Rough figures, taken from calculations and perturbed at random

monoclinic HfO2 [P21/c], nearest-neighbor pair of a V_O vacancy and a Nb atom occupying a Hf site
functional: approximate HSE06
reaction energy gain for Nb_Hf(-1) + v_O(0) → Nb_Hf–v_O(-1): 0.7 eV

wurtzite GaN, complex of Mn at a site normally held by Ga and a single Be atom replacing Ga at nearest-neighbour separation
functional: approximate HSE06
stabilization energy of the pair in Be_Ga(-1) + Mn_Ga(+2) → Be_Ga–Mn_Ga(+1): 1.21 eV